# Machine-learning estimates for materials that may not exist

When a vanadium-on-germanium substitution in tetragonal MgGeAs2 (magnesium germanium arsenide) [I-42d] is calculated with an ML model of the study of a defect (r2SCAN, against HSE06's band edges) (remark: further charges may be stable), the defect's formation energy in mid-gap, under the growth that favours it is 1.48 eV.